| compound | space group | case | theory | remark | formation energy with Fermi level at valence band top (charge -1) [eV] |
|---|---|---|---|---|---|
| Zn3CaO4 | #8 | interstitial hydrogen (H_{i}), at the defect's most favorable μ limit | ML-r2SCAN with HSE06 band edges | further charges may be stable | 4.7 |
| CaHO2 | #11 | hydrogen vacancy (V_{H}), at the defect's most favorable μ limit | ML-r2SCAN+rVV10 with HSE06 band edges | further charges may be stable | 2.8 |
| InZn4K7Se8 | #6 | potassium-site barium (Ba_{K}), at the defect's most favorable μ limit | ML-r2SCAN with HSE06 band edges | further charges may be stable | 3.5 |
| Ru2Ge3 | Pbcn | Sc on Ge's site, in the growth that favours it most | ML-r2SCAN with HSE06 band edges | further charges may be stable | 1.5 |
| CaSrO2 | #141 | calcium-site lithium (Li_{Ca}), at the defect's most favorable μ limit | ML-r2SCAN with HSE06 band edges | further charges may be stable | 2.4 |
| lanthanum oxide fluoride | #129 | oxygen on the fluorine site (O_{F}), at the defect's most favorable μ limit | ML-r2SCAN with HSE06 band edges | further charges may be stable | 2.2 |
| BaLaMgRuO6 | Cm | Ru on La's site, in the growth that favours it most | ML-r2SCAN with HSE06 band edges | further charges may be stable | 4.4 |
| Na2RbBO3 | #59 | boron-site beryllium (Be_{B}), at the defect's most favorable μ limit | ML-r2SCAN with HSE06 band edges | further charges may be stable | 2.9 |
| Mg2BaAs2 | #62 | arsenic-site oxygen (O_{As}), at the defect's most favorable μ limit | ML-r2SCAN with HSE06 band edges | further charges may be stable | 3.9 |
| TmRbO2 | #166 | thulium vacancy (V_{Tm}), at the defect's most favorable μ limit | ML-r2SCAN with HSE06 band edges | further charges may be stable | 6.5 |
| NaPrTe2 | Fd-3m | N on Te's site, in the growth that favours it most | ML-r2SCAN+rVV10 with HSE06 band edges | further charges may be stable | 2.2 |
| Pd3As2S8 | #164 | sulfur vacancy (V_{S}), at the defect's most favorable μ limit | ML-r2SCAN+rVV10 with HSE06 band edges | further charges may be stable | 2.9 |
| AlAs | F-43m | Si on Al's site, in the growth that favours it most | ML-r2SCAN with HSE06 band edges | further charges may be stable | 3.6 |
| BeCu2SiTe4 | #121 | beryllium-site lithium (Li_{Be}), at the defect's most favorable μ limit | ML-r2SCAN+rVV10 with HSE06 band edges | further charges may be stable | 0.3 |
| Sr4O4Se3 | #6 | oxygen-site carbon (C_{O}), at the defect's most favorable μ limit | ML-r2SCAN with HSE06 band edges | further charges may be stable | 8.5 |
| Cs2Te3 | #36 | tellurium-site nitrogen (N_{Te}), at the defect's most favorable μ limit | ML-r2SCAN+rVV10 with HSE06 band edges | further charges may be stable | 5.0 |
| Zn2GeSiAs4 | I-4 | O on As's site, in the growth that favours it most | ML-r2SCAN+rVV10 with HSE06 band edges | further charges may be stable | 3.3 |
| Ge3SiO8 | P3221 | interstitial H, in the growth that favours it most | ML-r2SCAN with HSE06 band edges | further charges may be stable | 6.5 |
| Ag2GeS3 | #44 | silver on the germanium site (Ag_{Ge}), at the defect's most favorable μ limit | ML-r2SCAN with HSE06 band edges | further charges may be stable | 1.6 |
| Cd2HgTe2S | #36 | interstitial hydrogen (H_{i}), at the defect's most favorable μ limit | ML-r2SCAN+rVV10 with HSE06 band edges | further charges may be stable | 3.0 |
| Mg4Te3S | #31 | sulfur-site fluorine (F_{S}), at the defect's most favorable μ limit | ML-r2SCAN+rVV10 with HSE06 band edges | further charges may be stable | 4.0 |
| TaScBa2O6 | #225 | interstitial hydrogen (H_{i}), at the defect's most favorable μ limit | ML-r2SCAN with HSE06 band edges | further charges may be stable | 6.7 |
| YHSe | #194 | selenium-site chlorine (Cl_{Se}), at the defect's most favorable μ limit | ML-r2SCAN+rVV10 with HSE06 band edges | further charges may be stable | 4.5 |
| AlZn2Mg4LiTe8 | #119 | lithium vacancy (V_{Li}), at the defect's most favorable μ limit | ML-r2SCAN+rVV10 with HSE06 band edges | further charges may be stable | 1.5 |